Estimated by a model fitted to DFT

Formula; Method; Remark; Interface separation energy [J/m²]
hexagonal Zn (0001) covered by tetragonal FePt (001); surrogate r2SCAN+rVV10; -; 3.62
I4/m Nb5Se4(100) on Pna21 BiInO3(010); surrogate r2SCAN+rVV10; this method failed a lab check: work of separation; 0.89
tetragonal BaCu2O2 (101) covered by tetragonal AgGaS2 (101); surrogate r2SCAN+rVV10; -; 1.52
monoclinic Ga2Se3 (010) covered by cubic Ge (110); surrogate r2SCAN+rVV10; -; 1.45